Output of a DFT surrogate for real and hypothetical materials

With ML-r2SCAN+rVV10, we obtain for amorphous Si75Al17B8 oxynitride with 5% N (remark: a learned potential made the glass) an E-modulus of 74 GPa.

Calculations on a-H-Si-N-C (33 at.% Si, 12 at.% N and 12 at.% C, balance H, mass density 2.728 g cm⁻³) with ML-r2SCAN+rVV10 (remark: a learned potential made the glass) yield an E-modulus of 201 GPa.

With ML-r2SCAN, we obtain for amorphous Fe46Co36Zr18 (remark: a learned potential made the glass; the modulus is about 15% above a fully relaxed glass's) an E-modulus of 132 GPa.

With ML-r2SCAN, we obtain for Zr0.51Fe0.37Hf0.12 amorphous alloy (remark: a learned potential made the glass; the modulus is about 15% above a fully relaxed glass's) an E-modulus of 75 GPa.

With ML-r2SCAN+rVV10, we obtain for a-C-Si-H (43 at.% Si and 6 at.% H, balance C, mass density 2.506 g cm⁻³) (remark: a learned potential made the glass) an E-modulus of 231 GPa.

With ML-r2SCAN+rVV10, we obtain for a-Si0.4Zr0.39Nb0.14La0.07O2.035 (remark: a learned potential made the glass) an E-modulus of 86 GPa.

With ML-r2SCAN+rVV10, we obtain for a-In0.78Hf0.17W0.05O1.66 (remark: a learned potential made the glass) an E-modulus of 109 GPa.

Calculations on amorphous silicon zirconium oxynitride (Zr/(Si+Zr) = 0.1, N/(N+O) = 0.27) with ML-r2SCAN+rVV10 (remark: a learned potential made the glass) yield an E-modulus of 109 GPa.

Calculations on a-Al0.67Ta0.26Zr0.07O1.795 with ML-r2SCAN+rVV10 (remark: a learned potential made the glass) yield an E-modulus of 136 GPa.

With ML-r2SCAN+rVV10, we obtain for a-Al0.82Zr0.08Ta0.06Sc0.04O1.6 (remark: a learned potential made the glass) an E-modulus of 154 GPa.

With ML-r2SCAN+rVV10, we obtain for a-Li0.77Si0.12Hf0.11O0.85 (remark: a learned potential made the glass) an E-modulus of 86 GPa.

With ML-r2SCAN, we obtain for Mo0.62Si0.06B0.32 amorphous alloy (remark: a learned potential made the glass; the modulus is about 15% above a fully relaxed glass's) an E-modulus of 251 GPa.

With ML-r2SCAN+rVV10, we obtain for a-P0.71C0.09N0.04H0.16 (mass density 1.770 g cm⁻³) (remark: a learned potential made the glass) an E-modulus of 40.1 GPa.

Calculations on a-Zn0.65Si0.23Sn0.12O1.35 with ML-r2SCAN+rVV10 (remark: a learned potential made the glass) yield an E-modulus of 92 GPa.

With ML-r2SCAN+rVV10, we obtain for a-Ag0.18Ga0.06Te0.76 (remark: a learned potential made the glass) an E-modulus of 28.3 GPa.

With ML-r2SCAN+rVV10, we obtain for a-La0.79Mg0.18Ge0.03O1.43 (remark: a learned potential made the glass) an E-modulus of 81 GPa.